Neural-network predictions for possibly hypothetical materials (not first-principles results)

a-In0.54Se0.32Te0.14 was studied in ML-DFT-r2SCAN (remark: a learned potential made the glass), where its static dielectric constant ε0 equals 26.2. a-Zn0.58Te0.3Zr0.12O1.42 was studied in ML-DFT-r2SCAN (remark: a learned potential made the glass), where its static dielectric constant ε0 equals 16.3. Within ML-DFT-r2SCAN, a-Ta0.54Ge0.46O2.27 (remark: a learned potential made the glass) is found to have a static dielectric constant ε0 of 11.8. amorphous SiAlOxNy (Si:Al = 75:25, O:N = 38:62) was studied in ML-DFT-r2SCAN (remark: a learned potential made the glass), where its static dielectric constant ε0 equals 7.8. Within ML-DFT-r2SCAN, amorphous silicon yttrium calcium oxynitride (Si0.84Y0.13Ca0.03O1.582N0.216) (remark: a learned potential made the glass) is found to have a static dielectric constant ε0 of 6.17. Within ML-DFT-r2SCAN, amorphous Ba74B18Ti8 oxide (remark: a learned potential made the glass) is found to have a static dielectric constant ε0 of 15.3. a-Si0.66B0.27Mg0.07O1.79 was studied in ML-DFT-r2SCAN (remark: a learned potential made the glass), where its static dielectric constant ε0 equals 4.01. amorphous Ta75Zn25 oxide was studied in ML-DFT-r2SCAN (remark: a learned potential made the glass), where its static dielectric constant ε0 equals 18.2. Within ML-DFT-r2SCAN, non-crystalline aluminum tungsten hafnium oxide (W/(Al+W+Hf) = 0.4, Hf/(Al+W+Hf) = 0.13) (remark: a learned potential made the glass) is found to have a static dielectric constant ε0 of 9.2. Within ML-DFT-r2SCAN, a-Sb0.83Te0.1In0.07 (remark: a learned potential made the glass) is found to have a static dielectric constant ε0 of 39.5. a-La0.57Ti0.22Ta0.21O1.82 was studied in ML-DFT-r2SCAN (remark: a learned potential made the glass), where its static dielectric constant ε0 equals 23.4. Within ML-DFT-r2SCAN, amorphous Ge46As25Se26Te3 (remark: a learned potential made the glass) is found to have a static dielectric constant ε0 of 20.7.